Machine-learning estimates, not calculations

With ML-estimated DFT-HSE06, we obtain for a complex of hafnium-site molybdenum and a cobalt interstitial defect in zircon-type HfSiO4 an association energy (positive = bound) for (Mo_Hf-Co_i)[+2] formed from Mo_Hf[+1] + Co_i[+1] of 0.26 eV.
With ML-estimated DFT-HSE06, we obtain for Hf on Si's site next to S on N's site in β-Si3N4 [P63/m] an association energy (positive = bound) for (Hf_Si-S_N)[0] formed from Hf_Si[0] + S_N[0] of 0.91 eV.
Calculations on Ni on Hf's site next to interstitial C in monoclinic HfO2 [P21/c] with estimated DFT-HSE06 yield an association energy (positive = bound) for (Ni_Hf-C_i)[+2] formed from Ni_Hf[-2] + C_i[+4] of 3.62 eV.
Calculations on migration of the arsenic interstitial in Al2O3 [R-3c] (corundum, +3 charge state) with surrogate DFT-HSE06 yield a migration barrier of 2.8 eV.
Calculations on a complex of a vacant yttrium site and a carbon interstitial defect in C-type Y2O3 with ML-DFT-HSE06 yield an association energy (positive = bound) for (Va_Y-C_i)[+3] formed from Va_Y[-1] + C_i[+4] of 4.17 eV.
Calculations on a complex of zinc-site carbon and zinc-site rhenium in ZnO with ML-estimated DFT-HSE06 (remark: shallow levels aren't counted) yield a trap level Et − Ev (+3/+2) of 1.58 eV.
With ML-estimated DFT-HSE06, we obtain for Ge on Zr's site next to interstitial Mn in monoclinic ZrO2 [P21/c] (remark: shallow levels aren't counted) a trap level Et − Ev (-2/-3) of 5.03 eV.
With ML-estimated DFT-HSE06, we obtain for a complex of calcium-site gallium and calcium-site magnesium in CaF2 [Fm-3m] an association energy (positive = bound) for neutral pair from neutral constituents of 0.2 eV.
With surrogate DFT-HSE06, we obtain for a complex of carbon-site oxygen and silicon-site tungsten in 3C-SiC [F-43m] (remark: shallow levels aren't counted) a trap depth Ec − Et (+2/+1) of 0.85 eV.
Calculations on Sn on Ge's site next to interstitial Ge in rutile GeO2 [P42/mnm] with ML-estimated DFT-HSE06 yield an association energy (positive = bound) for (Sn_Ge-Ge_i)[+4] formed from Sn_Ge[0] + Ge_i[+4] of 0.06 eV.
With estimated DFT-HSE06, we obtain for a complex of gallium-site indium and gallium-site manganese in GaAs an association energy (positive = bound) for (In_Ga-Mn_Ga)[+1] formed from In_Ga[0] + Mn_Ga[+1] of 0.06 eV.
Calculations on Lu on Mg's site next to Sn on Mg's site in MgO [Fm-3m] with ML-estimated DFT-HSE06 yield an association energy (positive = bound) for (Lu_Mg-Sn_Mg)[0] formed from Lu_Mg[+1] + Sn_Mg[-1] of 0.73 eV.